formula	symmetry	system	theory	remark	donor level (+/0) above E_v [eV]
BaSr5As4	C2/m	O on As's site	ML-DFT-HSE06	further charges may be stable	0.89
monoclinic Fe2Ge2O7	C2/m, No. 12	F dopant on an O site (F_{O})	ML-r2SCAN with HSE06 band edges	further charges may be stable	3.40
orthorhombic CsAs2Se3	Pnma, No. 62	Cl dopant on a Se site (Cl_{Se})	ML-DD-RSH-CAM	further charges may be stable	1.44
rhombohedral zinc metagermanate (ZnGeO3)	R3c, No. 161	N dopant on an O site (N_{O})	ML-DFT-HSE06	further charges may be stable	0.85
trigonal TmMgAgAs2	P3m1, No. 156	vanadium dopant on a Mg site	ML-DFT-HSE06	further charges may be stable; 4f levels left out	0.12
tetragonal La3DyBi8Cl4O16	P4/mmm, No. 123	Bi vacancy (V_{Bi})	ML-DFT-HSE06	further charges may be stable; 4f levels left out	0.73
monoclinic Sr3Si2As4	C2/c, No. 15	Se dopant on an As site (Se_{As})	ML-DD-RSH-CAM	further charges may be stable	1.57
ZnGaAsS	R3m	Si on Ga's site	ML-r2SCAN with HSE06 band edges	further charges may be stable	1.90
triclinic BaY2Pu2O7F2	P-1, No. 2	vanadium dopant on an Y site	ML-DFT-HSE06	further charges may be stable	1.72
monoclinic Cu2CdSiSe2S2	C2, No. 5	I dopant on a Si site (I_{Si})	ML-r2SCAN with HSE06 band edges	further charges may be stable	1.15
Ga4GeO4	P-1	Br on O's site	ML-r2SCAN with HSE06 band edges	further charges may be stable	1.38
orthorhombic ZnSi2O5	Cmcm, No. 63	Mg dopant on a Zn site (Mg_{Zn})	ML-r2SCAN with HSE06 band edges	further charges may be stable	0.86
orthorhombic LaInTe3	Pnma, No. 62	antisite Te on the In sublattice (Te_{In})	ML-DFT-HSE06	further charges may be stable	0.45
orthorhombic discandium trisulfide (Sc2S3)	Fddd, No. 70	interstitial Na (Na_{i})	ML-DFT-HSE06	further charges may be stable	1.97
tetragonal In2Se2S	I4_1md, No. 109	Sn dopant on an In site (Sn_{In})	ML-r2SCAN+rVV10 with HSE06 band edges	further charges may be stable	1.57
monoclinic Ba11Al14O32	C2, No. 5	Al vacancy (V_{Al})	ML-r2SCAN with HSE06 band edges	further charges may be stable	0.96
hexagonal yttrium(III) fluoride (YF3)	P6_3/m, No. 176	Ti dopant on an Y site (Ti_{Y})	ML-r2SCAN with HSE06 band edges	further charges may be stable	4.80
orthorhombic MgAlF5	C222_1, No. 20	F self-interstitial (F_{i})	ML-DFT-HSE06	further charges may be stable	1.19
hexagonal aluminium nitride (AlN)	P6_3mc, No. 186	Hf dopant on an Al site (Hf_{Al})	ML-DFT-HSE06	further charges may be stable	5.10
orthorhombic CdZnS2	Pmc2_1, No. 26	vanadium dopant on a Zn site	ML-r2SCAN with HSE06 band edges	further charges may be stable	1.95
Ga3AlAs4	I-42m	As vacancy	ML-r2SCAN with HSE06 band edges	further charges may be stable	0.89
Sr3AlWN5	P-1	N vacancy	ML-DD-RSH-CAM	further charges may be stable	3.15
trigonal SrSnTeO6	P312, No. 149	F dopant on an O site (F_{O})	ML-r2SCAN with HSE06 band edges	further charges may be stable	3.56
orthorhombic MgCrTeO6	P2_12_12	Sm-for-Mg substitution	ML-r2SCAN+rVV10 with HSE06 band edges	further charges may be stable; 4f levels left out	2.48
monoclinic Y4Al2O9	P2_1/c, No. 14	Al vacancy (V_{Al})	ML-r2SCAN with HSE06 band edges	further charges may be stable	1.91
Zr3O3N2	Cm	O vacancy	ML-r2SCAN with HSE06 band edges	further charges may be stable	2.93
LiCuMn3Te4	C2/c	Sb on Mn's site	ML-r2SCAN with HSE06 band edges	further charges may be stable	0.73
orthorhombic arsenic dioxide (AsO2)	Pnnm, No. 58	interstitial Ni (Ni_{i})	ML-r2SCAN with HSE06 band edges	further charges may be stable	2.65
orthorhombic CaYCuTeSe2	Cmcm, No. 63	Sr dopant on a Ca site (Sr_{Ca})	ML-DFT-HSE06	further charges may be stable	0.01
hexagonal RbK3(SeO4)2	P6_1, No. 169	K vacancy (V_{K})	ML-r2SCAN with HSE06 band edges	further charges may be stable	0.77
InSiS	R-3m	Cl on S's site	ML-DD-RSH-CAM	further charges may be stable	1.55
orthorhombic Mo2WSe4S2	Ama2, No. 40	Fe dopant on a W site (Fe_{W})	ML-r2SCAN+rVV10 with HSE06 band edges	further charges may be stable	0.29